A fitted model's guesses for known or invented materials (not first-principles results):

Formula & Symmetry & Functional & Resistivity ρ at 300 K [μΩ-cm] \\
\hline
orthorhombic LiSn$_2$ & Pma2 & ML-PBEsol + SOC & 19.2 \\